Machine-learning estimates for real and hypothetical materials (not calculations)

## Ir(111) on top of TiAl-ended Ti3AlC(001)
ML-r²SCAN+rVV10 results
remark: this method failed a lab check
work of separation W_sep: 4.90 J/m²

## Ba(110) on top of HfN(001)
ML-r²SCAN+rVV10 results
remark: this method failed a lab check
work of separation W_sep: 1.13 J/m²